Output of a DFT surrogate for possibly hypothetical materials (not simulated directly)

Calculations on Ag2NiF4 (space group Pbam) with ML-HSE06 yield an estimated E_gap of 2.70 eV.
Calculations on C3H8NaO6P (space group #1) with ML-G0W0 with spin-orbit coupling yield an estimated E_gap of 8.63 eV.